BaTcO3 in Pm-3m, (110) surface
functional: ML-r²SCAN
ionization energy: 4.58 eV

TlAsO<sub>3</sub> in P-31c, (10-13) face
functional: ML-r²SCAN
ionization energy: 6.17 eV

(C<sub>3</sub>H<sub>6</sub>O)(Br<sub>2</sub>) in C2/c, (11-2) face
functional: ML-r²SCAN+rVV10
ionization energy: 6.19 eV

HfTi<sub>2</sub>O<sub>5</sub> in P6<sub>3</sub>/mmc, (10-10) face
functional: ML-r²SCAN
ionization energy: 3.54 eV

Rb<sub>2</sub>CdGeS<sub>4</sub> in I-42m, (001) face
functional: ML-r²SCAN
ionization energy: 4.10 eV

KBaPdTaO<sub>6</sub> in R3m, (11-20) face
functional: ML-r²SCAN+rVV10
ionization energy: 6.26 eV

Li3Ni2TaO6 in C2/m, (131) surface
functional: ML-r²SCAN+U
ionization energy: 5.36 eV

Sb<sub>3</sub>Al<sub>3</sub>Mo<sub>2</sub>Se<sub>13</sub> in P312, (0001) face
functional: ML-r²SCAN+rVV10
ionization energy: 5.15 eV